Machine-learning estimates, not calculations

formula	theory	remark	work of separation W_sep [J m-2]
PbSe(100)/GeS(100)	ML-estimated r2SCAN+rVV10	-	0.42
WSi2(001)/Mo5Si3(110)	ML-estimated r2SCAN+rVV10	-	3.85
CoPt(100)/LuPd(111)	ML-estimated r2SCAN+rVV10	-	3.99
P63/mmc Ti(10-11) on Pca21 HfO2(110)	ML-estimated r2SCAN+rVV10	this method failed a lab check: work of separation	3.11
Mg(0001)/BiSe2(10-1)	ML-estimated r2SCAN+rVV10	this method failed a lab check: work of separation	1.38
Ibam V6Si5(010) on Pnma BaSi2O5(100)	ML-estimated r2SCAN+rVV10	this method failed a lab check: work of separation	1.01
LuMg(110)/Ge(100)	ML-estimated r2SCAN+rVV10	this method failed a lab check: work of separation	2.42
Nb3Si2(100)/Cu15Si4(100)	ML-estimated r2SCAN+rVV10	-	3.82
Pt(111) coating on MgSiN2(100) (β-NaFeO2 structure)	ML-estimated r2SCAN+rVV10	this method failed its lab check	2.5
LiGa(100)/Hf(10-10)	ML-estimated r2SCAN+rVV10	-	2.53
Nb3Sn(111)/CdF2(111)	ML-estimated r2SCAN+rVV10	this method failed a lab check: work of separation	1.58
PtCoO2(0001)/Sr3Ti2O7(001)	ML-estimated r2SCAN+rVV10	this method failed a lab check: work of separation	1.71
FeAl6(100)/WSe2(0001)	ML-estimated r2SCAN+rVV10	this method failed a lab check: work of separation	0.52
LuPd(110)/Mo2C(111)	ML-estimated r2SCAN+rVV10	-	3.14
Fm-3m Au(111) on P3121 IrGe4(0001)	ML-estimated r2SCAN+rVV10	-	2.19
P63/mmc Ta2AlC(0001) on R-3m MgCN2(01-12)	ML-estimated r2SCAN+rVV10	this method failed a lab check: work of separation	1.53
CuAu(101) coating on B-terminated HfB2(0001) (aluminium diboride structure)	ML-estimated r2SCAN+rVV10	this method has passed no lab check, and failed one on pairs that react	3.27
P63/mmc MnAs(10-10) on Cmcm ZrSi(010)	ML-estimated r2SCAN+rVV10	-	1.76
Sr2TiO4(001)/Pr2O2S(01-11)	ML-estimated r2SCAN+rVV10	-	0.99
Co2MnGe(111)/MgCl2(0001)	ML-estimated r2SCAN+rVV10	this method failed a lab check: work of separation	0.35
Fd-3m Fe3O4(100) on C2/m Ga2O3(100)	ML-estimated r2SCAN+rVV10	this method failed a lab check: work of separation	1.57
In(101)/InF3(0001)	ML-estimated r2SCAN+rVV10	this method failed a lab check: work of separation	0.62
V2O5(001)/ScVO4(100)	ML-estimated r2SCAN+rVV10	-	0.46
cubic La(111)/BeO(11-20)	ML-estimated r2SCAN+rVV10	this method failed a lab check: work of separation	0.99
Zr5Si3(10-10)/B13C2(01-12)	ML-estimated r2SCAN+rVV10	-	4.55
AlTi4N3(0001)/Rb2PtCl6(100)	ML-estimated r2SCAN+rVV10	this method failed a lab check: work of separation	0.9
NiB(111)/TbMg(110)	ML-estimated r2SCAN+rVV10	-	3.02
Fm-3m LaTe(100) on Pm-3m Ca3PN(110)	ML-estimated r2SCAN+rVV10	this method failed a lab check: work of separation	0.53
Pd3Sn(111)/La10Si8O3(10-10)	ML-estimated r2SCAN+rVV10	-	2.52
Ni3Si(110)/Fe(100)	ML-estimated r2SCAN+rVV10	-	4.47
Ba3SiO5(112)/GaF3(01-12)	ML-estimated r2SCAN+rVV10	-	0.54
V3Sb(100)/TiB2(10-12)	ML-estimated r2SCAN+rVV10	-	3.98